Compound  Symmetry  System  Theory  Result
Li4O27PPa9  P-1, triclinic  T = 300 K  ML-DFT-r2SCAN  κ_lat without phonon-isotope scattering 2.50 W/m-K
SrPTe3  P21/c  temperature: 300  ML-DFT-r2SCAN  average lattice thermal conductivity κ_L at 300 K without isotope scattering (Boltzmann transport equation, r2SCAN) 0.61 W/m-K
Ga2SiSe  I-42d  -  ML-r2SCAN+rVV10  average lattice thermal conductivity κ_L at 300 K without isotope scattering (Boltzmann transport equation, r2SCAN) 12.2 W/m-K
AgSc3Te5  C2/m, monoclinic  temperature: 300  ML-DFT-r2SCAN  average lattice thermal conductivity κ_L at 300 K without isotope scattering (Boltzmann transport equation, r2SCAN) 1.05 W/m-K
Al3NdO8Pb2  Pn-3m, cubic  T = 300 K  ML-DFT-r2SCAN  κ_lat without phonon-isotope scattering 1.52 W/m-K
La2O4Sr  Fd-3m, cubic  T = 300 K  ML-DFT-r2SCAN  κ_lat without phonon-isotope scattering 8.5 W/m-K
Al2CdS3Se  P1, triclinic  -  ML-r2SCAN+D4  average lattice thermal conductivity κ_L at 300 K without isotope scattering (Boltzmann transport equation, r2SCAN) 6.4 W/m-K
PbSb2Te4  R-3m, rhombohedral  T = 300 K  ML-r2SCAN+rVV10  κ_lat without phonon-isotope scattering 1.14 W/m-K
Cu5InO4  Pbcn  at 300 K  ML-DFT-r2SCAN  κ_lat without phonon-isotope scattering 3.5 W/m-K
Se2Sr3Te  P3, trigonal  T = 300 K  ML-r2SCAN+rVV10  κ_lat without phonon-isotope scattering 3.6 W/m-K
AlAsO8Zr2  I-4, tetragonal  -  ML-DFT-r2SCAN  average lattice thermal conductivity κ_L at 300 K without isotope scattering (Boltzmann transport equation, r2SCAN) 8.5 W/m-K
Cu2GeO6Si  Pmmn, orthorhombic  T = 300 K  ML-r2SCAN+U  κ_lat without phonon-isotope scattering 7.8 W/m-K
Be2Cd5S2Te5  Cm, monoclinic  T = 300 K  ML-DFT-r2SCAN  κ_lat without phonon-isotope scattering 3.3 W/m-K
AgGaTe4Zn2  I-4, tetragonal  temperature: 300  ML-DFT-r2SCAN  average lattice thermal conductivity κ_L at 300 K without isotope scattering (Boltzmann transport equation, r2SCAN) 4.4 W/m-K
F4O2Zn2  Cm, monoclinic  T = 300 K  ML-r2SCAN+rVV10  κ_lat without phonon-isotope scattering 2.66 W/m-K
Al2HgSb4Si  I-4, tetragonal  T = 300 K  ML-r2SCAN+rVV10  κ_lat without phonon-isotope scattering 4.9 W/m-K
Ge2NiPdTi2  Pm, monoclinic  temperature: 300  ML-DFT-r2SCAN  average lattice thermal conductivity κ_L at 300 K without isotope scattering (Boltzmann transport equation, r2SCAN) 15.2 W/m-K
C6MgO13  R-3, rhombohedral  T = 300 K  ML-DFT-r2SCAN  κ_lat without phonon-isotope scattering 2.02 W/m-K
CrSe2Tl  P63/mmc, hexagonal  -  ML-r2SCAN+rVV10  average lattice thermal conductivity κ_L at 300 K without isotope scattering (Boltzmann transport equation, r2SCAN) 2.73 W/m-K
Ba3Ca2Pb2SnTe8  C2/c, monoclinic  -  ML-r2SCAN+rVV10  average lattice thermal conductivity κ_L at 300 K without isotope scattering (Boltzmann transport equation, r2SCAN) 0.80 W/m-K
LiNdO12P4  C2/c, monoclinic  T = 300 K  ML-DFT-r2SCAN  κ_lat without phonon-isotope scattering 2.97 W/m-K
Na2O3Sn  C2/c, monoclinic  -  ML-r2SCAN+rVV10  average lattice thermal conductivity κ_L at 300 K without isotope scattering (Boltzmann transport equation, r2SCAN) 6.8 W/m-K
Gd2Mg13Mn2O16Sb2  P4/nmm, tetragonal  T = 300 K  ML-DFT-r2SCAN  κ_lat without phonon-isotope scattering 7.1 W/m-K
HfO7Si2Sr  P21/c, monoclinic  T = 300 K  ML-DFT-r2SCAN  κ_lat without phonon-isotope scattering 3.4 W/m-K
Ag3BO3  P63/mmc, hexagonal  T = 300 K  ML-r2SCAN+rVV10  κ_lat without phonon-isotope scattering 1.29 W/m-K
Be5Zn5S8O2  Cmce  -  ML-DFT-r2SCAN  average lattice thermal conductivity κ_L at 300 K without isotope scattering (Boltzmann transport equation, r2SCAN) 11.3 W/m-K
Fe3Ga9P6S2Se4  I41/amd, tetragonal  -  ML-r2SCAN+rVV10  average lattice thermal conductivity κ_L at 300 K without isotope scattering (Boltzmann transport equation, r2SCAN) 10.4 W/m-K
AlZnGaPbN4  Pmn21  temperature: 300  ML-DFT-r2SCAN  average lattice thermal conductivity κ_L at 300 K without isotope scattering (Boltzmann transport equation, r2SCAN) 40 W/m-K
BaSr2ZrO5  Pmmm  -  ML-DFT-r2SCAN  average lattice thermal conductivity κ_L at 300 K without isotope scattering (Boltzmann transport equation, r2SCAN) 2.49 W/m-K
K4Au2SbAs  Amm2  -  ML-r2SCAN+rVV10  average lattice thermal conductivity κ_L at 300 K without isotope scattering (Boltzmann transport equation, r2SCAN) 0.79 W/m-K
Sr2CaAs2  Ibam  at 300 K  ML-r2SCAN+rVV10  κ_lat without phonon-isotope scattering 1.52 W/m-K
N6WZr3  Ia-3, cubic  temperature: 300  ML-DFT-r2SCAN  average lattice thermal conductivity κ_L at 300 K without isotope scattering (Boltzmann transport equation, r2SCAN) 5.8 W/m-K